Surrogate-model predictions

ML-predicted r2SCAN+rVV10 gives AuZn(111) with a MgB2(10-11) overlayer a work of separation of 2.03 J/m².
ML-predicted r2SCAN+rVV10 predicts that Bi2Ir2O7(100) with a Ni2B(211) overlayer has a work of separation of 1.95 J/m².
ML-predicted r2SCAN+rVV10 predicts that CaZn2As2(10-11) with a CaZn2P2(10-11) overlayer has a work of separation of 1.29 J/m².
ML-predicted r2SCAN+rVV10 gives WSi2(001) with a Tc(0001) overlayer a work of separation of 4.5 J/m².